ML-HSE06+SOC gives the Al₀.₈₇₅Ga₀.₁₂₅As₀.₈₇₅P₀.₁₂₅/GaAs₀.₃₁₂₅P₀.₄₃₇₅Sb₀.₂₅ interface on a (001) GaAs substrate (remark: this method failed a lab check) a band offset CBM(GaAs₀.₃₁₂₅P₀.₄₃₇₅Sb₀.₂₅) − CBM(Al₀.₈₇₅Ga₀.₁₂₅As₀.₈₇₅P₀.₁₂₅) of 0.20 eV.
ML-r2SCAN+rVV10 gives Bi(0001) on OsO2(110) (rutile structure) (remark: this method failed a lab check) a W_sep of 1.20 J/m^2.
ML-r2SCAN+rVV10 predicts that 1L PtS₂ supported on Co(101̄0) has an unrelaxed work of separation W_sep of 2.06 J/m^2.
ML-r2SCAN meta-GGA gives Lu5Si9N17 (P-42m) a G of 113 GPa.